Neural-network predictions (not calculations).

[ML-r2SCAN+U] K6Mn5PbBr4F14 (Cc, monoclinic): spacing of the two lowest conduction bands in the spin channel of the CBM = 0.21 eV
[ML-r2SCAN] SrCd4Sn2 (Cmmm, orthorhombic): ΔH_f (incl. SOC) = -0.23 eV atom⁻¹
[ML-r2SCAN] SrYPt4Al2 (P-6m2): imaginary part of the interband dielectric function at 1 eV = 31.8
[ML-r2SCAN] YMnC2 (P63/mmc): Poisson ratio (ν) = 0.216
[ML-r2SCAN] Mn2GaAl (P4/mmm): elastic tensor component C13 = 73 GPa
[ML-r2SCAN+rVV10] cubic germanium telluride (100)/orthorhombic strontium zinc oxide (001), lattice match 3: shortest film–substrate distance = 1.92 Å
[ML-r2SCAN] CuInPaS3 (Cmcm, orthorhombic): saturation magnetisation μ_0M_s = 0.042 T
[ML-r2SCAN] BaY2Si2S8 (Cc): Poisson ratio (ν) = 0.335
[ML-r2SCAN] Sr2CuPtF4 (Amm2, orthorhombic): longitudinal elastic wave velocity (v_l) = 4.03 km/s
[ML-r2SCAN] Ba3MgKO6 (R-3c, rhombohedral): elastic tensor component C44 = 30.2 GPa
[ML-r2SCAN] Lu2ZrO5 (P2_1/c, monoclinic): summed IR intensity ΣI_IR = 7715 km/mol
[ML-r2SCAN] SmCuSiTeSe3 (Pnma): ρ = 5.63 g/cm3